Calculated results with some random noise added

With approximate DFT-HSE06, we obtain for C on Si's site next to Mg on Si's site in β-Si3N4 (space group P63/m) a complex binding energy (> 0 is attractive) for C(Si) (q = 0) + Mg(Si) (q = -2) ⇌ (C(Si)-Mg(Si)) (q = -2) of 0.23 eV. With approximate DFT-HSE06, we obtain for a defect pair of As substituting for Si and P substituting for Ge (As(Si)–P(Ge)) in zinc-blende SiGe (an ordered alloy) (remark: As_Si–P_Ge can rearrange into a lower defect) a complex binding energy (> 0 is attractive) for As(Si) (q = +1) + P(Ge) (q = +1) + e⁻ ⇌ (As(Si)-P(Ge)) (q = +1) of -0.07 eV. Calculations on a defect pair of B substituting for Si and S substituting for C (B(Si)–S(C)) in 4H-silicon carbide with approximate DFT-HSE06 yield a complex binding energy (> 0 is attractive) for B(Si) (q = -1) + S(C) (q = +1) ⇌ (B(Si)-S(C)) (q = 0) of 1.82 eV. With approximate DFT-HSE06, we obtain for Al on Ga's site next to a vacancy of Zn in InGaZnO4 (space group P2/m) (an ordered alloy) (remark: Al_Ga–v_Zn can rearrange into a lower defect) a complex binding energy (> 0 is attractive) for Fermi level at the conduction band minimum of -0.12 eV. Calculations on a defect pair of Y substituting for Al and a vacancy on the Al sublattice (Y(Al)–V(Al)) in corundum (alumina) with approximate DFT-HSE06 (remark: Y_Al–v_Al(+1) can rearrange into a lower defect; the host may rearrange around Y_Al–v_Al(+1); Y_Al–v_Al can rearrange into a lower defect) yield a (+/0) CTL above the VBM of 0.87 eV. Calculations on a defect pair of Zn substituting for Ga and Zn substituting for Ga (Zn(Ga)–Zn(Ga)) in gallium phosphide with approximate DFT-HSE06 yield a (−/2−) CTL below the CBM of 2.09 eV. Calculations on F on O's site next to a vacancy of O in wurtzite ZnO (space group P63mc) with approximate DFT-HSE06 yield a complex binding energy (> 0 is attractive) for Fermi level at the conduction band minimum of 0.05 eV. With approximate DFT-r2SCAN, we obtain for Sb interstitial migration in bulk 2H-tungsten disulfide (space group P6_3/mmc) (charge state 0, unpaired electrons: 1) (remark: r2SCAN's barrier changed by -0.34 eV from the smaller supercell to the larger, so it may not be converged in the cell's size) an E_mig within the (0 0 1) plane of 0.62 eV. Calculations on a vacancy of Hf next to a vacancy of O in HfSiO4 (space group I41/amd) with approximate DFT-HSE06 yield a (0/2−) CTL below the CBM of 5.44 eV. Calculations on a defect pair of Hf substituting for La and an O self-interstitial (Hf(La)–O(i)) in hexagonal lanthanum oxide (space group P-3m1) with approximate DFT-HSE06 (remark: the host may rearrange around Hf_La–O_i(-3)) yield a (−/3−) CTL above the VBM of 4.93 eV. Calculations on a defect pair of Al substituting for Zr and Mg substituting for Zr (Al(Zr)–Mg(Zr)) in monoclinic zirconia with approximate DFT-HSE06 (remark: the host may rearrange around Al_Zr–Mg_Zr(+1); the host may rearrange around Al_Zr–Mg_Zr(0)) yield a (+/0) CTL above the VBM of 0.25 eV. With approximate DFT-HSE06, we obtain for a defect pair of In substituting for Hf and Sn substituting for Hf (In(Hf)–Sn(Hf)) in baddeleyite-type hafnium oxide (remark: the host may rearrange around In_Hf–Sn_Hf(+1); the host may rearrange around In_Hf(+1)) a complex binding energy (> 0 is attractive) for Fermi level at the host's own trapped hole's level of 0.46 eV.